# ML estimates

Sc11Zn4Au15 (space group P42/mnm)
functional: ML-r2SCAN
remark: probably metallic, and in good metals electrons carry most of the heat
amorphous limit of the lattice thermal conductivity: 0.586 W m-1 K-1

Sr₄Sb₂O₉ (space group No. 176)
functional: ML-r2SCANh, of the electrons alone, at long wavelengths
birefringence: 0.040

LiFeSi₂ (space group No. 225)
functional: ML-r2SCAN
volume per atom: 11.8 Å³/atom

KSr₂Zn₄WAu₃ (space group No. 5)
functional: ML-r2SCAN
universal anisotropy index A^U: 1.00